Estimates from a network trained on simulations for known or invented materials:

- amorphous Ge37Zn31Ni21Ga11 oxide: ML-r2SCAN+rVV10 (remark: a learned potential made the glass) Young's modulus (Y) 85 GPa
- Ga2Zn2La [Pmmm, #47]: ML-r²SCAN electron-phonon resistivity at 300 K 21.4 uOhm cm